Approximate values from a learned model for real and hypothetical materials.

Crystal; Symmetry; Method; Remark; Result
TeO₃(100) surface; #129; ML-r2SCAN+rVV10; -; IP 8.79 eV
La₃NiFeS₇; #173; ML-r2SCAN; -; r2SCAN-calculated ε_inf 7.45
a-Sc₀.₉Al₀.₁O₁.₅ in contact with Si; -; ML-r2SCAN with hybrid band edges; "a learned potential made the glass; this method failed a lab check"; conduction band discontinuity (Sc₀.₉Al₀.₁O₁.₅ relative to Si) 1.62 eV
C₅H₉N₂O₈Tm; #20; ML-HSE06; 4f levels left out; predicted band gap 6.50 eV